Q: What does ML-r²SCAN+rVV10 give for BL CrAgP2Se6 (remark: this method failed a lab check)?
A: The interlayer separation energy is 0.26 J/m^2.

Task: estimate the ML-r²SCAN+rVV10 result for monolayer PtS2 on VTe2.
Answer: work per unit area to rigidly separate the interface 0.3 J/m^2

Q: What does ML-r²SCAN+rVV10 give for a-GeO2–BaO–SrO (84 mol% GeO2, 10 mol% BaO, 6 mol% SrO) (remark: a learned potential made the glass)?
A: The energy of formation ΔEf is -1.9 eV/atom.

Task: estimate the ML-r²SCAN+rVV10 result for Ag2InAlTe4 (space group I-42m).
Answer: predicted E_gap 0.6 eV

Q: What does ML-r2SCAN give for Ti3TcGa2 (space group P-6m2)?
A: The K0 is 151 GPa.

Task: estimate the ML model of a learned potential result for a-Ge5As5Te20Se70 (at.%).
Answer: mass density 4.5 g/cm³

Task: estimate the ML-r²SCAN+rVV10 with HSE06 band edges result for Pm-3m CsCl(110) on R-3m Ba3P2O8(01-15).
Answer: ΔEv (CsCl relative to Ba3P2O8) 0.0 eV

Task: estimate the ML-r2SCAN result for Ba3GaF9 (space group Pnma).
Answer: electron effective mass m* 0.6 m_e

Q: What does ML-r²SCAN+rVV10 give for rubidium dibromoiodate (RbIBr2) (space group R-3m)?
A: The predicted E_gap is 2.1 eV.

Task: estimate the ML-r²SCAN+rVV10 with HSE06 band edges result for MoS2 monolayer in contact with Pd (110) (remark: this method failed a lab check).
Answer: Schottky barrier Φn 0.9 eV

Q: What does ML-r²SCAN+rVV10 give for amorphous Sb26As17Te57 (remark: a learned potential made the glass)?
A: The modulus of elasticity is 21 GPa.

Q: What does ML-r2SCAN give for SiO2 with an IrV metal gate (remark: a learned potential made the glass; this method failed a lab check)?
A: The gate electrode EWF is 4.3 eV.

Q: What does ML-HSE06 give for Ti2VO4 (space group C2/m)?
A: The ε_inf is 6.8.

Task: estimate the ML-r²SCAN+rVV10 with HSE06 band edges result for a film of Au (001) on ZnF2 (110) (rutile structure).
Answer: Schottky barrier Φn 1.4 eV

Q: What does ML-r²SCAN+rVV10 with HSE06 band edges give for GaSe monolayer in contact with Ag (110) (remark: this method failed a lab check)?
A: The Schottky barrier Φn is 0.5 eV.

Q: What does ML-r²SCAN+rVV10 give for amorphous Ga45Zn39Ag16 oxide (remark: a learned potential made the glass)?
A: The mass density is 5.6 g/cm³.

Task: estimate the ML-HSE06 result for the Eu_Cu defect in Cu2BeSiS4 (space group I-42m) (remark: further charges may be stable).
Answer: (0/+1) donor level above the valence band 2.2 eV

Q: What does ML-r²SCAN+rVV10 with HSE06 band edges give for the Mg_In defect in InAl4Sb5 (space group Imm2) (remark: further charges may be stable)?
A: The acceptor ionization energy (-1/0) is 0.0 eV.

Task: estimate the ML-r2SCAN result for TiW2N3 (space group R32).
Answer: predicted E_gap 0.0 eV

Task: estimate the ML-r2SCAN result for the (100) surface of Y3Mg3Ni2 (space group C2/m).
Answer: work function Φ 3.2 eV

Q: What does ML-r2SCAN give for TmMo2Si2 (space group I4/mmm)?
A: The ħω_p is 4.2 eV.

Task: estimate the ML-r2SCAN result for La2Zr2ZnGaSn4Pt6 (space group P-4m2).
Answer: predicted E_gap 0.0 eV

Q: What does ML-HSE06 + spin-orbit coupling give for Al0.5625Ga0.4375Sb/In0.3125Al0.6875As0.875P0.125 on InAs(001) (remark: this method failed a lab check)?
A: The ΔEc (In0.3125Al0.6875As0.875P0.125 relative to Al0.5625Ga0.4375Sb) is -0.5 eV.

Q: What does ML-r²SCAN+rVV10 with HSE06 band edges give for the Si_As defect in SrSiAs2 (space group C2/c) (under the most favorable growth conditions for the defect) (remark: further charges may be stable)?
A: The formation energy with the Fermi level at midgap is 1.4 eV.

Task: estimate the ML-r²SCAN+rVV10 with HSE06 band edges result for NbSe3 (001) deposited on InGaP2 (100) [zincblende (110)] (remark: this method failed a lab check).
Answer: Schottky barrier Φn 1.1 eV

Task: estimate the ML-r2SCAN result for the neutral V_Ge defect in Ni14Ge3As6Pt7 (space group R-3m) (Ge-rich).
Answer: formation enthalpy 1.5 eV

Task: estimate the ML-r2SCAN result for the (010) surface plane of Sn7TaO16 (space group C2).
Answer: specific surface energy 1.1 J/m^2

Task: estimate the ML-r²SCAN+rVV10 result for MgSiS2(TeS3) (space group P-1).
Answer: ΔHf -0.7 eV/atom

Task: estimate the ML-r2SCAN result for Hf5Mn8V5GaGe (space group Pmmm).
Answer: predicted E_gap 0.0 eV

Q: What does ML-r²SCAN+rVV10 give for the (100) surface plane of BeZrN2 (space group I-42d)?
A: The IP is 4.2 eV.

Task: estimate the ML-r²SCAN with HSE06 band edges result for Sc on Mo's site in MoAuAsS (space group P3m1) (in the growth that favours it most) (remark: further charges may be stable).
Answer: formation energy with the Fermi level at midgap 1.6 eV

Task: estimate the ML-r2SCAN result for amorphous Si93Ta7 oxide (remark: a learned potential made the glass).
Answer: per-atom formation energy -2.9 eV/atom